Approximate values from a learned model for materials that may not exist:

1. Y-Mg-Au-In compound Y₃MgAu₃In₂ (Amm2): ML-r2SCAN G 37 GPa
2. LiH₂I (Cmcm): ML-HSE06 predicted E_gap 5.9 eV